# Approximate values from a learned model for real and hypothetical materials (not simulated directly)

[ML-r2SCAN with HSE06 band edges] tetragonal Be4Te3Se (P-4m2), C-on-Se substitution (C_Se), in the growth that favours it most (remark: further charges may be stable): formation energy (EF = Eg/2) = 2.3 eV
[ML-DFT (r2SCAN)] rhombohedral VZr4Te8 (R-3m), neutral missing vanadium atom (Va_V), V-rich: ΔEf = 0.8 eV
[ML-DFT (r2SCAN)] orthorhombic CoNb2F4 (Pbcm), temperature: 300: average LTC at 300 K excluding isotope scattering, from r2SCAN Boltzmann transport calculations = 6 W/m·K
[ML-DFT (r2SCAN)] Sb6Te13 (R-3m), (01-12) surface: E_surf = 0.2 J/m^2